Estimates only: a machine-learned model predicted what each named method would give, and no value below is a calculation or measurement. Some random noise has been added.

The entry for a nearest-neighbor C_i–Au_i pair in zinc blende Si0.5Ge0.5 (ordered alloy structure) records the surrogate HSE pair binding energy for neutral defects (positive if bound) as 1.6 eV.
Surrogate r²SCAN relaxed work of separation (impurity left on the energetically preferred surface) for platinum (001) on Pd-terminated PdCoO2 (0001) with O at a dose of 1.2e15 cm^-2 between them (remark: not checked against measurements): 2.58 J/m2.
Our surrogate r2SCAN+rVV10 estimate of the relaxed work of separation (cost per unit area of detaching the film, with the impurity on the more favourable face) for thallium (0001) in contact with dititanium nitride (110) across an interface containing B at an areal density of 8.6 nm^-2 (remark: this method has passed no lab check, and failed one on pairs that react) is about 1.94 J/m2.
Property: relaxed work of separation (impurity left on the energetically preferred surface); system: molybdenum (110) deposited over C at a dose of 3.8e14 cm^-2 on C-terminated ditungsten carbide (110) (remark: not checked against measurements); surrogate r²SCAN value: 3.39 J/m2.
The entry for rock salt-type tantalum nitride (001) coated with nickel (111), with a sheet density of 1.4e15 Cl atoms per cm² at the boundary (remark: this method has passed no lab check, and failed one on pairs that react) records the surrogate r2SCAN+rVV10 relaxed interfacial work of separation as 1.9 J/m2.
For a pair made of a substitutional N impurity at the O site and a substitutional Si impurity at the O site in cubic scandium oxide (Ia-3, No. 206), we find the surrogate HSE pair binding energy for neutral defects (> 0 is attractive) to be about 1.7 eV.
For an extra Ag atom between lattice sites held at a vacant site bordered by two Al in substitutional positions in Ge (remark: all defects neutral), surrogate HSE gives the interstitial-to-cluster binding energy as 3.17 eV.
For Sb on O's site next to interstitial Zr in MgO (Fm-3m), the E_bind (neutral pair from neutral constituents, isolated defects minus complex) at the surrogate HSE level of theory is 6.78 eV.
Note that the surrogate r²SCAN impurity-modified work of separation for copper (001) deposited over P impurities at 1.1e15 cm⁻² on Ti-terminated titanium diboride (0001) (remark: not checked against measurements) is 1.9 J/m2.
Within surrogate r²SCAN, the segregation energy for Cu at an interstitial site at the interface between palladium monotelluride and SiGe (001) (remark: an idealized interface) comes to -1.51 eV.
